Approximate values from a learned model (not simulated directly):

Within ML-r²SCAN, Ca5Zn6Si9Ag2Pd2 in P-42m is found to have a Fermi-level density of states of 0.303 per eV per atom. Within ML-r2SCAN+rVV10, tetragonal AgCoIn2Se4 in I-4 is found to have a predicted slope of the minimum direct gap vs. ln(V/V0) of -1.51 eV.